Estimates, from a fitted model

Columns: ML-estimated highest zone-center phonon frequency [cm^-1]; ML-estimated linear thermal expansion coefficient [10⁻⁶ K⁻¹]; ML-estimated bulk modulus K [GPa]
CsAgN₂ = 1500 28 20
MoCu(PSe₃)₂ = 510 13 34
YFe₃(BO₃)₄ (yttrium iron borate) = 1300 7.1 180
Zr3Si3Bi2O15 = 1000 4.3 130
Tb3BrO4 = 590 11 100
Pb₀.₈Ir₀.₂CO₃ = 1600 21 60
K₃Ca₆ClO₁₀ (R3m, No. 160) = 610 20 76
Na₂RhC₂ = 1800 21 48